Ba$_2$NiGa$_4$Fe$_3$ (P-4m2, No. 115) / ML-DFT-r2SCAN / luminous transmittance T$_{lum}$ for a 10 nm thin film: 30 %
NbGa (P4/nmm, No. 129) / ML-DFT-r2SCAN / luminous transmittance T$_{lum}$ for a 10 nm thin film: 20 %
Ca$_5$Zn$_4$Ge (P4/mmm, No. 123) / ML-DFT-r2SCAN / luminous transmittance T$_{lum}$ for a 10 nm thin film: 42 %
Pt$_2$InSe$_3$ (P-3m1, No. 164) / ML-r2SCAN+rVV10 / luminous transmittance T$_{lum}$ for a 10 nm thin film: 27 %
CuSbSeO6 (Cc) / ML-r2SCAN+U / luminous transmittance T$_{lum}$ for a 10 nm thin film: 79 %
LaMg$_2$Pd (I4/mmm, No. 139) / ML-DFT-r2SCAN / luminous transmittance T$_{lum}$ for a 10 nm thin film: 31 %
BaAlIn (P213) / ML-DFT-r2SCAN / luminous transmittance T$_{lum}$ for a 10 nm thin film: 22 %
U$_4$ZnRh$_{16}$Au$_3$ (F-43m, No. 216) / ML-DFT-r2SCAN / luminous transmittance T$_{lum}$ for a 10 nm thin film: 16 %